Estimated by a model fitted to DFT

[ML-r2SCAN+rVV10] R-3m B13C2(01-15) on Pm-3m NdHg(111): ideal work of separation (W_sep) = 3.05 J m-2
[ML-r2SCAN+rVV10] cubic Laves phase HfMo2(111)/orthorhombic ruthenium diboride (100) junction: ideal work of separation (W_sep) = 5.62 J m-2
[ML-r2SCAN+rVV10] cubic YZn(100)/rhombohedral PdCoO2(01-15) junction: ideal work of separation (W_sep) = 4.61 J m-2
[ML-r2SCAN+rVV10] tetragonal BaNb4O6(001)/hexagonal NdGa2(10-12) junction: ideal work of separation (W_sep) = 2.08 J m-2
[ML-r2SCAN+rVV10] Pm-3m HfRu(110) on Pnnm PtGe2(101): ideal work of separation (W_sep) = 3.44 J m-2
[ML-r2SCAN+rVV10] B2 TiRe(110)/tetragonal Ga2AsP(112) [zincblende (110)] junction (remark: this method failed a lab check: work of separation): ideal work of separation (W_sep) = 3.27 J m-2
[ML-r2SCAN+rVV10] orthorhombic Cu3Sn(001)/α-W(100) junction: ideal work of separation (W_sep) = 3.74 J m-2
[ML-r2SCAN+rVV10] hexagonal LaGa2(0001)/cubic Laves phase YPt2(110) junction: ideal work of separation (W_sep) = 2.95 J m-2
[ML-r2SCAN+rVV10] hexagonal CaAgP(10-10)/cubic barium stannate (100) junction: ideal work of separation (W_sep) = 2.15 J m-2
[ML-r2SCAN+rVV10] cubic zinc gallate (100)/orthorhombic barium titanate (100) junction: ideal work of separation (W_sep) = 1.92 J m-2
[ML-r2SCAN+rVV10] trigonal Ni2In3(10-10)/α-Ta(110) junction: ideal work of separation (W_sep) = 3.59 J m-2
[ML-r2SCAN+rVV10] P6222 NbGe2(10-10) on P42/mnm SnO2(110) (remark: this method failed a lab check: work of separation): ideal work of separation (W_sep) = 2.04 J m-2
[ML-r2SCAN+rVV10] hexagonal titanium(0001)/α-Ta(110) junction: ideal work of separation (W_sep) = 4.73 J m-2
[ML-r2SCAN+rVV10] CsCl-type HoHg(111)/hexagonal beryllium(0001) junction: ideal work of separation (W_sep) = 2.31 J m-2
[ML-r2SCAN+rVV10] fcc platinum(100)/zinc-blende beryllium telluride (111)B junction (remark: this method failed a lab check: work of separation): ideal work of separation (W_sep) = 2.4 J m-2
[ML-r2SCAN+rVV10] hexagonal tantalum disilicide (10-11)/trigonal Rb2PtC2(11-20) junction (remark: this method failed a lab check: work of separation): ideal work of separation (W_sep) = 1 J m-2
[ML-r2SCAN+rVV10] AgMg(110) coating on Al-terminated vanadium aluminum carbide (0001) (remark: this method has passed no lab check, and failed one on pairs that react): separation work = 2.38 J m-2
[ML-r2SCAN+rVV10] cubic boron nitride (100)/chalcopyrite CuBS2(101) junction: ideal work of separation (W_sep) = 1.65 J m-2
[ML-r2SCAN+rVV10] I4/mmm Sr2TiO4(110) on R-3m RbDyO2(10-11): ideal work of separation (W_sep) = 0.74 J m-2
[ML-r2SCAN+rVV10] P63/mmc Nb2AlC(0001) on F-43m AgI(110) (remark: this method failed a lab check: work of separation): ideal work of separation (W_sep) = 1.86 J m-2
[ML-r2SCAN+rVV10] α-Pt2Si(112)/cubic sodium chloride (100) junction (remark: this method failed a lab check: work of separation): ideal work of separation (W_sep) = 0.41 J m-2
[ML-r2SCAN+rVV10] orthorhombic dimolybdenum carbide (111)/orthorhombic silver(III) oxide (010) junction (remark: this method failed a lab check: work of separation): ideal work of separation (W_sep) = 6.91 J m-2
[ML-r2SCAN+rVV10] P-6m2 MoC(10-10) on Pm-3m HoMg(100): ideal work of separation (W_sep) = 4.01 J m-2
[ML-r2SCAN+rVV10] P63/mmc SrCuAs(11-20) on Fm-3m LiI(111): ideal work of separation (W_sep) = 0.78 J m-2